Machine-learning estimates, not calculations

* 4H-SiC, Ta at a site normally held by Si immediately neighbouring a single N atom replacing C: ML-predicted HSE06 (remark: shallow levels aren't counted) ε(+1/0) referenced to the valence band edge 2.18 eV
* monoclinic HfO2, B on Hf's site next to Ba on Hf's site: estimated HSE06 binding energy in the neutral charge state 2.32 eV